Q: What does ML-r2SCAN+rVV10 with HSE06 band edges give for the titanium dioxide (110) (brookite type)/zinc(0001) interface?
A: The Schottky barrier Φ_n is 0.4 eV.